These calculated values have been blurred a little, so none is exact

{"compound": "monoclinic ZrO2", "system": "Ti on Zr's site next to interstitial F", "method": "approximate HSE06", "remark": "Ti_Zr–F_i(+1) can rearrange into a lower defect; Ti_Zr–F_i(+1) is lower with its parts further apart; the host may rearrange around Ti_Zr–F_i(+1); a lower state of Ti_Zr–F_i(+1) may be missing; the host may rearrange around Ti_Zr–F_i(0); Ti_Zr–F_i can rearrange into a lower defect", "transition level above valence band (+1/0) [eV]": 0.59}
{"compound": "Hf0.5Zr0.5O2 in hafnia's polar orthorhombic form, with Hf and Zr in alternate (001) planes", "system": "Ga on Hf's site next to Ta on Hf's site", "method": "approximate HSE06", "remark": "some electrons of Ga_Hf–Ta_Hf(-4) may be the host's own; the host may rearrange around Ga_Hf–Ta_Hf(-4)", "transition level for -2/-4 relative to the VBM [eV]": 4.74}
{"compound": "β-Si3N4", "space_group": "P63/m", "system": "complex of a vacancy on the silicon site and an oxygen interstitial", "method": "approximate HSE06", "remark": "v_Si–O_i(-4) may not be converged; v_Si–O_i can rearrange into a lower defect", "energy of the -3/-4 transition above the valence band top [eV]": 3.52}
{"compound": "cubic Y2O3", "space_group": "Ia-3", "system": "Ge-on-Y substitution next to Ge substituting for Y", "method": "approximate HSE06", "transition level above valence band (0/-2) [eV]": 4.49}